{"formula": "Er₅Ga₃/AlN(0001) contact", "xc": "ML-r2SCAN", "interfacial energy σ [J/m2]": 1.20}
{"formula": "Ni₂B/Si(001) contact, with As segregation", "xc": "ML-r2SCAN", "interfacial energy σ [J/m2]": 0.60}
{"formula": "Ta2AlC on SiGe(110)", "xc": "ML-r2SCAN", "interfacial energy σ [J/m2]": 0.65}
{"formula": "Co on 3C-SiC(110)", "xc": "ML-r2SCAN", "interfacial energy σ [J/m2]": 2.78}
{"formula": "Lu₅Si₃/Si(110) contact, with S segregation", "xc": "ML-r2SCAN", "interfacial energy σ [J/m2]": 0.04}
{"formula": "Ga/H-terminated diamond(001) contact", "xc": "ML-r2SCAN", "interfacial energy σ [J/m2]": 0.83}
{"formula": "Cr₃Si/GaSb(110) contact", "xc": "ML-r2SCAN", "interfacial energy σ [J/m2]": 2.00}
{"formula": "MoB on Ga2AsP(110)", "xc": "ML-r2SCAN", "interfacial energy σ [J/m2]": 1.73}
{"formula": "Zr₂Ag/Si(001) contact", "xc": "ML-r2SCAN", "interfacial energy σ [J/m2]": -1.03}
{"formula": "Mo₃Os/AlSb(001) contact", "xc": "ML-r2SCAN", "interfacial energy σ [J/m2]": 1.18}
{"formula": "Pd₃B/CdTe(110) contact", "xc": "ML-r2SCAN", "interfacial energy σ [J/m2]": 0.56}
{"formula": "ScIr2 on 3C-SiC(001)", "xc": "ML-r2SCAN", "interfacial energy σ [J/m2]": 1.20}
{"formula": "BaSi/AlGaAs₂(001) contact", "xc": "ML-r2SCAN", "interfacial energy σ [J/m2]": -0.60}
{"formula": "Ir/SiGe(001) contact", "xc": "ML-r2SCAN", "interfacial energy σ [J/m2]": -1.15}
{"formula": "Be on c-BN(001)", "xc": "ML-r2SCAN", "interfacial energy σ [J/m2]": 2.34}
{"formula": "Mg₂Au/Si(111) contact", "xc": "ML-r2SCAN", "interfacial energy σ [J/m2]": 0.76}